The numbers that follow are not calculations or measurements: all are machine-learned estimates of what the specified method would give. Some random noise has been added.

When the interface between Al(001) and MoSi<sub>2</sub>(001) containing 13.0 Si atoms per square nanometre (remark: not checked against measurements) is treated with ML-r²SCAN, the relaxed work of adhesion is about 1.16 J/m2.
In this work, the work of separation (relaxed, with the impurity staying on whichever surface gives the lower energy) for Pd<sub>2</sub>Si(10-11) coated with Ta(110), with 3.5e14 atoms/cm² of S at the boundary (remark: this method has passed no lab check, and failed one on pairs that react) at the ML-r2SCAN+rVV10 level is about 1.8 J/m2.
In the case of NiAl(110) deposited over N at an areal density of 8.0 nm^-2 on ReB<sub>2</sub>(11-20) (remark: this method has passed no lab check, and failed one on pairs that react), the interfacial work of separation from ML-r2SCAN+rVV10 is about 3.3 J/m2.
Q: What is the ML-r2SCAN+rVV10 interfacial work of separation for Ru(0001) in contact with YVO<sub>4</sub>(100) across an interface containing C impurities at 7.9e14 cm⁻² (remark: this method failed a lab check: a work of adhesion's change between two substrates)? A: 0.9 J/m2.
We consider the interface between La(111) and VB(101) containing 1/2 ML of Cl (remark: not checked against measurements), for which the ML-r²SCAN work of separation is 2.0 J/m2.
Our ML-r²SCAN estimate of the relaxed adhesion energy (work per area to split the interface, minimized over which surface keeps the impurity) for the Au(111)/LaScO<sub>3</sub>(001) stack with 1.1e15 atoms/cm² of F between the layers (remark: not checked against measurements) is about 0.5 J/m2.
Property: impurity-modified work of separation; system: an interface holding 4.2 atoms of S per square nanometre between Al(001) and Ti-terminated TiB<sub>2</sub>(0001) (remark: not checked against measurements); ML-r²SCAN value: 1.6 J/m2.
